# Output of a DFT surrogate for possibly hypothetical materials (not calculations)

Calculations on LiCaBr5 (Pnma, No. 62) with ML-HSEsol (remark: without LO-TO splitting) yield a top zone-centre optical mode of 305 cm^-1.
With ML-r2SCAN meta-GGA, we obtain for SrCu5Ge2O9 (Cmmm, No. 65) (remark: without LO-TO splitting) a top zone-centre optical mode of 777 cm^-1.
With ML-r2SCAN meta-GGA, we obtain for FrPoF6 (R-3, No. 148) (remark: without LO-TO splitting) a top zone-centre optical mode of 527 cm^-1.
With ML-r2SCAN meta-GGA, we obtain for CdZnP4 (P4_1, No. 76) (remark: without LO-TO splitting) a top zone-centre optical mode of 471 cm^-1.
Calculations on CsBi4Se7 (P-1, No. 2) with ML-r2SCAN meta-GGA (remark: without LO-TO splitting) yield a top zone-centre optical mode of 204 cm^-1.
With ML-r2SCAN+rVV10, we obtain for Ba4SbSeS2 (P2/m) (remark: without LO-TO splitting) a top zone-centre optical mode of 205 cm^-1.
With ML-r2SCAN+U+rVV10, we obtain for Tl2WCl6 (C2/m, No. 12) (remark: without LO-TO splitting) a top zone-centre optical mode of 333 cm^-1.
With ML-B3LYP, we obtain for CaZn2O3 (Cc) (remark: without LO-TO splitting) a top zone-centre optical mode of 561 cm^-1.
With ML-r2SCAN meta-GGA, we obtain for CrAg3Al4 (P4/mmm) (remark: without LO-TO splitting) a top zone-centre optical mode of 333 cm^-1.
With ML-r2SCAN meta-GGA, we obtain for CaMgTi2O6 (C2/c, No. 15) (remark: without LO-TO splitting) a top zone-centre optical mode of 826 cm^-1.
With ML-r2SCAN+rVV10, we obtain for Cs3BP2 (C2/c, No. 15) (remark: without LO-TO splitting) a top zone-centre optical mode of 1153 cm^-1.
With ML-r2SCAN meta-GGA, we obtain for Rb2Na4Ca2GeSe3 (P1, No. 1) (remark: without LO-TO splitting) a top zone-centre optical mode of 234 cm^-1.
With ML-r2SCAN meta-GGA, we obtain for Nd3Si2S8I (C2/c) (remark: without LO-TO splitting) a top zone-centre optical mode of 575 cm^-1.
With ML-r2SCAN+U, we obtain for FeRe3O12 (P63/m) (remark: without LO-TO splitting) a top zone-centre optical mode of 1072 cm^-1.
Calculations on Cu4MoO6 (C2/c) with ML-r2SCAN+U (remark: without LO-TO splitting) yield a top zone-centre optical mode of 796 cm^-1.
Calculations on Y2CuBiRh2O9 (P2, No. 3) with ML-r2SCAN meta-GGA (remark: without LO-TO splitting) yield a top zone-centre optical mode of 625 cm^-1.
With ML-r2SCAN meta-GGA, we obtain for Gd6BiO12 (R-3, No. 148) (remark: without LO-TO splitting) a top zone-centre optical mode of 608 cm^-1.
With ML-HSE06 hybrid DFT, we obtain for LuNbO4 (I4_1md, No. 109) (remark: without LO-TO splitting) a top zone-centre optical mode of 848 cm^-1.
With ML-r2SCAN+rVV10, we obtain for Cu2TeS2 (C2/m, No. 12) (remark: without LO-TO splitting) a top zone-centre optical mode of 344 cm^-1.
With ML-HSE06 hybrid DFT, we obtain for HgGeF6 (P4_2/m, No. 84) (remark: without LO-TO splitting) a top zone-centre optical mode of 658 cm^-1.
Calculations on Ag14Sn3Ge12Se21S12 (P-1, No. 2) with ML-r2SCAN meta-GGA (remark: without LO-TO splitting) yield a top zone-centre optical mode of 365 cm^-1.
With ML-r2SCAN meta-GGA, we obtain for K3AsO3S (C2, No. 5) (remark: without LO-TO splitting) a top zone-centre optical mode of 844 cm^-1.
With ML-r2SCAN meta-GGA, we obtain for MnAl4Si2NiGe2 (Cmcm, No. 63) (remark: without LO-TO splitting) a top zone-centre optical mode of 424 cm^-1.
With ML-r2SCAN meta-GGA, we obtain for Zn2InO2(PO4) (C2/c, No. 15) (remark: without LO-TO splitting) a top zone-centre optical mode of 1041 cm^-1.
Calculations on BiPdTe (P213) with ML-r2SCAN+rVV10 (remark: without LO-TO splitting) yield a top zone-centre optical mode of 157 cm^-1.
With ML-r2SCAN meta-GGA, we obtain for ErPt5Ga2 (P1, No. 1) (remark: without LO-TO splitting) a top zone-centre optical mode of 247 cm^-1.
Calculations on CaTi2O2(PO4)2 (P2_1/c, No. 14) with ML-r2SCAN+U (remark: without LO-TO splitting) yield a top zone-centre optical mode of 1164 cm^-1.
With ML-r2SCANh, we obtain for Pa3Be2ZnAs3N4 (I4/mmm, No. 139) (remark: without LO-TO splitting) a top zone-centre optical mode of 808 cm^-1.
Calculations on Ca2YAlS5 (Cmc2_1, No. 36) with ML-r2SCAN meta-GGA (remark: without LO-TO splitting) yield a top zone-centre optical mode of 511 cm^-1.
Calculations on AgCuF3 (P21/c) with ML-r2SCAN meta-GGA (remark: without LO-TO splitting) yield a top zone-centre optical mode of 498 cm^-1.
With ML-r2SCAN meta-GGA, we obtain for MnFeNi6GePd6Ru (Fm-3m, No. 225) (remark: without LO-TO splitting) a top zone-centre optical mode of 273 cm^-1.
With ML-r2SCAN meta-GGA, we obtain for Sr3N2 (R-3c, No. 167) (remark: without LO-TO splitting) a top zone-centre optical mode of 400 cm^-1.